| formula | symmetry | theory | mean electron effective mass [m_e] |
|---|---|---|---|
| Rb$_{2}$NbIBr$_{5}$ | I4mm | ML-r2SCAN+rVV10 | 1.47 |
| K$_{2}$AcNpTe$_{4}$ | P2/m | ML-r2SCAN+rVV10 | 0.61 |
| Sr$_{2}$Ag$_{2}$SeOF$_{2}$ | P4mm | ML-DFT-r2SCAN | 0.37 |
| Ag2InBS4 | I-4 | ML-DFT-r2SCAN | 0.216 |
| BaSr2VF8 | P2/m | ML-r2SCAN+U | 0.59 |
| Cs$_{5}$TlO$_{4}$ | P2$_{1}$/m | ML-DFT-r2SCAN | 0.50 |
| Np$_{3}$As$_{3}$Ir$_{2}$Br$_{24}$ | F222 | ML-r2SCAN+rVV10 | 16.2 |
| AgICl2 | C2/m | ML-r2SCAN+rVV10 | 0.57 |
| C$_{17}$H$_{23}$BiO$_{4}$ | P1 | ML-r2SCAN+rVV10 | 6.0 |
| NaHg$_{2}$O$_{2}$Cl | P6$_{2}$22 | ML-DFT-r2SCAN | 0.50 |
| C$_{13}$H$_{22}$N$_{2}$O$_{2}$ | P-1 | ML-r2SCAN+rVV10 | 7.0 |
| CrTiTaO$_{6}$ | P-42$_{1}$m | ML-r2SCAN+U | 1.79 |
| MgInH$_{6}$Br$_{2}$N | P-31m | ML-HSE06 with spin-orbit coupling where it matters, over all directions | 0.49 |
| C$_{13}$AsN$_{2}$H$_{11}$Br$_{2}$ | Cm | ML-r2SCAN+rVV10 | 4.8 |
| Rb$_{2}$CoCrTe$_{4}$ | Fddd | ML-r2SCAN+rVV10 | 2.24 |
| Mg$_{8}$(TeO$_{4}$)(SO$_{4}$)$_{7}$ | P2/c | ML-DFT-r2SCAN | 2.55 |
| Cs2FeMgBi2 | P-4m2 | ML-r2SCAN+rVV10 | 0.72 |
| Li$_{2}$MgSiSe$_{3}$S | Cm | ML-DFT-r2SCAN | 0.46 |
| CsCo(NH$_{3}$)$_{6}$(FO$_{4}$)$_{2}$F$_{2}$ | R-3 | ML-r2SCAN+U+rVV10 | 30 |
| Cd$_{4}$TeS$_{3}$ | R3m | ML-r2SCAN+rVV10 | 0.136 |
| CuMgZnF$_{6}$ | P4$_{2}$nm | ML-DFT-r2SCAN | 17.4 |
| C$_{16}$H$_{10}$ClCuN$_{5}$O | P-1 | ML-r2SCAN+rVV10 | 13.5 |
| Li6Ho(BO3)3 | P21/c | ML-DFT-r2SCAN | 0.70 |
| Ra$_{2}$Ca$_{2}$P$_{2}$Se | I4/mmm | ML-r2SCAN+rVV10 | 0.33 |
| TlCaInCl$_{6}$ | P-31c | ML-r2SCAN+rVV10 | 1.10 |
| KOsONCl$_{5}$ | P2$_{1}$/m | ML-r2SCAN+rVV10 | 17.2 |
| Y$_{2}$MgHfO$_{6}$ | P1 | ML-DFT-r2SCAN | 1.02 |
| GdTbO$_{3}$ | Pnma | ML-DFT-r2SCAN | 4.5 |
| YCuF$_{8}$ | C2/m | ML-r2SCAN+rVV10 | 2.16 |
| monoclinic AgEr(PS4)F | C2/m | ML-DFT-r2SCAN | 1.08 |
| HgHfCl6 | R-3 | ML-r2SCAN+rVV10 | 0.86 |
| TlBeKF$_{6}$ | P2$_{1}$/m | ML-DFT-r2SCAN | 0.97 |